formula  method  remark  hole barrier [eV]
FeCo₂Si/CdTe(001) metal-semiconductor junction  ML-r2SCAN with HSE06 band edges  this method failed a lab check  0.82